According to ML-r2SCAN+rVV10, Bi2SSe2 (Immm, no. 71) has a shear modulus of 18 GPa.
According to ML-r2SCAN+U+rVV10, NiB2Cl8 (C2/c, no. 15) has a shear modulus of 7 GPa.
At the ML-r2SCAN+rVV10 level, TlTiS4 (P21/c) shows a shear modulus of 14 GPa.
According to ML-r2SCAN+rVV10, EuCuAs (P6_3/mmc, no. 194) has a shear modulus of 50 GPa.
According to ML-PBEsol, Pt5GeAs (P4/mmm, no. 123) has a shear modulus of 37 GPa.
According to ML-r2SCAN, Cs3Mg2CdF9 (P-3m1, no. 164) has a shear modulus of 34 GPa.
At the ML-r2SCAN level, Sr8ON4 (F-43m) shows a shear modulus of 13 GPa.
According to ML-r2SCAN+rVV10, Ca2PbO4 (Pbam, no. 55) has a shear modulus of 61 GPa.
At the ML-r2SCAN level, BaLaMgVO6 (Pna2_1, no. 33) shows a shear modulus of 70 GPa.
At the ML-r2SCAN+U level, Li4CoMn3(PO4)4 (Pm, no. 6) shows a shear modulus of 48 GPa.
At the ML-r2SCAN+rVV10 level, In4Te2Se (R-3m, no. 166) shows a shear modulus of 17 GPa.
According to ML-r2SCAN, KMnTiSe3 (P-1) has a shear modulus of 18 GPa.
According to ML-r2SCAN, Y3Ni2Si3 (Cmcm, no. 63) has a shear modulus of 68 GPa.
At the ML-r2SCAN level, Th2Zn17-type Dy2Zn17 shows a shear modulus of 65 GPa.
According to ML-r2SCAN, Ta6GeBi (Pmma) has a shear modulus of 41 GPa.
At the ML-r2SCAN level, Sc3Au2Sn (Cmmm, no. 65) shows a shear modulus of 33 GPa.